Q: What does ML-r²SCAN give for the rubidium gadolinium beryllium fluoride RbGdBeF₆ (space group P2₁/m) (calculated at 300 K)?
A: The Wigner coherence term as a percentage of total κ_L is 27.

Task: estimate the ML-r2SCAN+U result for the Np-Am-Cu compound NpAm₂Cu₆ (space group P3̄m1).
Answer: interband imaginary permittivity ε″ at 2 eV 17

Task: estimate the ML-r2SCAN+rVV10 result for the lead sulfide PbS₅ (space group P2₁/m).
Answer: elastic stiffness C12 14 GPa

Task: estimate the ML-r2SCAN+U result for Ca3FeBO6 (space group R-3c).
Answer: Curie-Weiss temperature θ_CW -40 K

Q: What does ML-r2SCAN+rVV10 and r2SCAN give for YGeTe₃ (space group P3̄1m)?
A: The combined IR intensity of all vibrational modes is 809 km/mol.

Task: estimate the ML-r²SCAN result for the Sc-Ir-Au compound Sc₄IrAu₃ (space group Imm2).
Answer: magnetic transition temperature (MFA) 60 K

Task: estimate the ML-r²SCAN result for Pd₃Si₃In₂ (space group Pmmm).
Answer: average interband ε₂ between 800 and 2500 nm 41

Task: estimate the ML-r²SCAN result for the Sc-Co-Au compound ScCo₄Au (space group F4̄3m).
Answer: 700–1350 nm absorption cross section per volume of a sphere in water in the small-particle limit 4.0 μm²/μm³